crystal & method & remark & VBO (first layer relative to the second layer) [eV] \\
\hline
Hg0.625Zn0.375Te/Zn0.1875Cd0.8125Te on CdTe(001) & ML-HSE06+SOC & this method failed a lab check & 0.35 \\
In0.1875Al0.8125N/Al0.625Ga0.375N on GaN(0001) & ML-HSE06+SOC & this method failed a lab check & 0.05 \\
InP–GaP heterointerface, pseudomorphic on InP(001) & ML-HSE06+SOC & this method failed a lab check & -0.38 \\
In0.375Al0.625As0.75P0.25/AlAs on In0.375Al0.625As(001) & ML-HSE06+SOC & this method failed a lab check & 0.04 \\